Surrogate-model predictions

{"formula": "titania", "sg": "P4_2/mnm, #136", "case": "Ti-vacancy-assisted migration of Ti-site Fe, rutile, charge state -5", "xc": "ML-predicted r2SCAN meta-GGA", "migration barrier [eV]": 1.62}
{"formula": "germanium", "case": "migration of the Mn interstitial, charge state 0", "xc": "ML-r2SCAN meta-GGA", "migration barrier [eV]": 0.32}
{"formula": "zinc telluride", "case": "Te-vacancy-assisted migration of Te-site Br, charge state +3", "xc": "ML-estimated HSE06 hybrid DFT", "migration barrier [eV]": 1.39}
{"formula": "ordered Si0.5Ge0.5", "sg": "F-43m, #216", "case": "migration of the Co interstitial, ordered zinc-blende, charge state 0", "xc": "ML-r2SCAN meta-GGA", "migration barrier [eV]": 0.38}
{"formula": "CdTe", "sg": "F-43m", "case": "W migration by the interstitial mechanism, zinc-blende, charge +3", "xc": "ML-r2SCAN meta-GGA", "migration barrier [eV]": 1.19}
{"formula": "ZnO", "sg": "P63mc", "case": "Se migration by the interstitial mechanism, wurtzite, charge +4", "xc": "ML-HSE06 hybrid DFT", "migration barrier [eV]": 1.45}
{"formula": "zirconium orthosilicate", "sg": "I4_1/amd, #141", "case": "migration of the Pt interstitial, zircon-type, charge state 0", "xc": "ML-estimated HSE06 hybrid DFT", "migration barrier [eV]": 0.6}
{"formula": "zirconium dioxide", "sg": "P4_2/nmc, #137", "case": "migration of the As interstitial, tetragonal, charge state +1", "xc": "ML-predicted HSE06 hybrid DFT", "migration barrier [eV]": 1.46}
{"formula": "silicon carbide", "sg": "F-43m, #216", "case": "Si-vacancy-assisted migration of Si-site Ru, 3C, charge state +2", "xc": "ML-estimated HSE06 hybrid DFT", "migration barrier [eV]": 6.42}
{"formula": "zinc(II) selenide", "case": "Se-vacancy-assisted migration of Se-site As, charge state +1", "xc": "ML-HSE06 hybrid DFT", "migration barrier [eV]": 1.64}
{"formula": "GaP", "sg": "F-43m", "case": "Mn migration by the interstitial mechanism, zinc-blende, charge +1", "xc": "estimated r2SCAN meta-GGA", "migration barrier [eV]": 0.54}
{"formula": "stannous oxide", "sg": "P4/nmm, #129", "case": "migration of the Mo interstitial, tetragonal, charge state 0", "xc": "ML-r2SCAN meta-GGA", "migration barrier [eV]": 1.16}
{"formula": "beryllia", "sg": "P6_3mc, #186", "case": "O-vacancy-assisted migration of O-site C, wurtzite, charge state +2", "xc": "ML-predicted r2SCAN meta-GGA", "migration barrier [eV]": 2.79}
{"formula": "cobalt", "sg": "P6_3/mmc, #194", "case": "Co-vacancy-assisted migration of Co-site Ba, hcp", "xc": "surrogate r2SCAN meta-GGA", "migration barrier [eV]": 1.59}
{"formula": "magnesia", "case": "migration of the Pt interstitial, charge state +2", "xc": "surrogate r2SCAN meta-GGA", "migration barrier [eV]": 1.37}
{"formula": "Al2O3", "sg": "C2/m", "case": "Co migration by the interstitial mechanism, θ-phase, charge +2", "xc": "ML-estimated HSE06 hybrid DFT", "migration barrier [eV]": 0.41}